Machine-learning estimates, not calculations

wurtzite GaN, Ga at an interstitial site as a nearest neighbour of the F_N substitutional defect by surrogate HSE06 -> binding energy (positive if they attract) (Fermi level at the valence band's top) -2.47 eV
c-Si, O on Si's site next to interstitial Ni by ML-HSE06 -> reaction energy gain for O_Si(0) + Ni_i(0) → O_Si–Ni_i(0) 0.88 eV